Estimates, from a fitted model

For each compound: ML-estimated thermal conductivity κ [W/(cm K)]; ML-estimated highest Raman-active frequency [cm^-1]; ML-estimated Debye temperature [K]; ML-estimated bulk modulus [GPa]
Mg0.85Al0.15B4, 0.135, 1072, 1049, 156
Li0.58Ag0.42InSe2, 0.0118, 322, 197, 38.5
PtHf3Cu2, 0.130, 201, 227, 148
Sm2KF7, 0.0210, 456, 333, 69
H7RuC7Br5, 0.0229, 3178, 172, 9.8
BaLiSF (P4/nmm), 0.0234, 407, 327, 49.7
Rb0.5Na2.5P, 0.0131, 224, 292, 24.4
chalcopyrite CdSiSb2, 0.0458, 336, 224, 56
CdLi, 0.91, 290, 226, 36.6
FeSnSb2S6, 0.0110, 347, 246, 36.0
Na3BSe0.01S2.99, 0.0150, 998, 280, 23.2
CuAs2O6, 0.094, 829, 504, 122
Y0.1Zr0.9O1.926 (#225), 0.0287, 736, 551, 193
OsBiScPr2, 0.0209, 228, 183, 67
LiScSe2O8, 0.0260, 943, 418, 73
InAs0.14P0.86, 0.167, 328, 292, 66